Machine-learning estimates, not calculations

At the ML-r2SCAN+rVV10 level, R-3m PdCoO2(01-12) on Pnma Ni3B(001) shows an interfacial work of separation of 2.56 J/m2.